Machine-learning estimates, not calculations

formula & functional & remark & work of interfacial separation [J/m^2] \\
\hline
cubic ScPt3(100)/cubic V3Si(110) & surrogate r²SCAN+rVV10 & - & 5 \\
cubic Ba3SnO(111)/C40 NbGe2(0001) & surrogate r²SCAN+rVV10 & - & 1.8 \\
orthorhombic CoB(001)/bcc V(100) & surrogate r²SCAN+rVV10 & - & 5 \\
fcc Pd(100)/orthorhombic LaScO3(100) & surrogate r²SCAN+rVV10 & this method failed a lab check: work of separation & 1.6 \\
α-Th(111)/cubic LaMg2(111) & surrogate r²SCAN+rVV10 & - & 2 \\
Fm-3m Pt(111) on Cmcm TaB(010) & surrogate r²SCAN+rVV10 & - & 6 \\
hexagonal Dy(0001)/cubic Rb2TeCl6(111) & surrogate r²SCAN+rVV10 & this method failed a lab check: work of separation & 1.8 \\
tetragonal HfSiS(001)/CsCl-type LiTl(110) & surrogate r²SCAN+rVV10 & - & 0.7 \\
tetragonal TiGa3(112)/rock-salt TbAs(100) & surrogate r²SCAN+rVV10 & - & 1.4 \\
orthorhombic perovskite SrRuO3(010)/orthorhombic InGaN2(010) [wurtzite (10-10)] & surrogate r²SCAN+rVV10 & this method failed a lab check: work of separation & 1.6 \\
orthorhombic Pd3B(001)/cubic YMg(100) & surrogate r²SCAN+rVV10 & - & 3.5 \\
hexagonal Co(10-10)/hexagonal InN(0001)B & surrogate r²SCAN+rVV10 & this method failed a lab check: work of separation & 3.2 \\
Td-WTe2(001)/orthorhombic W2C(101) & surrogate r²SCAN+rVV10 & - & 1.8 \\
post-perovskite CaPtO3(010)/orthorhombic Sr2Nb2O7(010) & surrogate r²SCAN+rVV10 & - & 2.1 \\
tetragonal LaOF(100)/orthorhombic RuSb2(010) & surrogate r²SCAN+rVV10 & - & 0.7 \\
C2/m Sr2Ru3O10(10-1) on Fm-3m LuS(100) & surrogate r²SCAN+rVV10 & - & 4.2 \\